ML-PBEsol gives Sc₄Se₅Y (Immm, no. 71) a Young's modulus of 109 GPa.
ML-r²SCAN gives B₂Hf₂Sc (P4/mbm, no. 127) a Young's modulus of 274 GPa.
ML-r²SCAN gives BaCuGaLa (R3m, no. 160) a Young's modulus of 22 GPa.
ML-r2SCAN+rVV10 gives Cu₄Sn₅ (P6₃/mmc, no. 194) a Young's modulus of 86 GPa.
ML-r²SCAN predicts that Co₃Mn₂Pt₇ (P3̄m1, no. 164) has a Young's modulus of 232 GPa.
ML-r²SCAN predicts that Sr5P2Si (I4/mcm) has a Young's modulus of 59 GPa.
ML-r²SCAN gives CPrSi₂W₂ (P4/mmm, no. 123) a Young's modulus of 289 GPa.
ML-r²SCAN predicts that O₆PbTaTlZr (Pmn2₁, no. 31) has a Young's modulus of 173 GPa.
ML-r²SCAN gives Au₃Cd₂NaS₆Sr (P1, no. 1) a Young's modulus of 31 GPa.
ML-PBEsol gives Sr2LiMg4Ge2Au (I4mm) a Young's modulus of 77 GPa.
ML-PBEsol gives NScZn₂ (P3̄m1, no. 164) a Young's modulus of 140 GPa.
ML-r2SCAN+rVV10 gives Al₄Be₂S₈Se₄Si (C2/m, no. 12) a Young's modulus of 57 GPa.